Estimated by a model fitted to DFT

surrogate r2SCAN+rVV10 gives I4/mmm In(101) on P-4m2 Si3Ge(110) [diamond structure (100)] (remark: this method failed a lab check: work of separation) an interfacial work of separation of 1.7 J/m^2.
surrogate r2SCAN+rVV10 predicts that a trigonal BeF2(10-11)/monoclinic MgV2O6(10-1) stack has an interfacial work of separation of 0.9 J/m^2.
surrogate r2SCAN+rVV10 predicts that a tetragonal BaTiO3(110)/cubic InP(110) stack has an interfacial work of separation of 1.2 J/m^2.
surrogate r2SCAN+rVV10 gives the HfSi(111) (FeB type)/Au(111) interface (remark: this method has passed no lab check, and failed one on pairs that react) an interfacial work of separation of 2.8 J/m^2.